| compound | symmetry | theory | result |
|---|---|---|---|
| CoFeLaP2 | I-4m2 | ML-DFT (r2SCAN) | elastic modulus c33 140 GPa |
| CaLa5In5MoO18 | P4mm | ML-DFT (r2SCAN) | volume magnetization μ0M 0.02 T |
| As2Pd3S8 | P-3m1 | ML-r2SCAN with spin–orbit coupling | VB spin-splitting coefficient α 0.000 eV Å |
| C12H26Br2CaN6O8 | P-1 | ML-r2SCAN+rVV10 | energy separation ΔE to the next valence band 0.02 eV |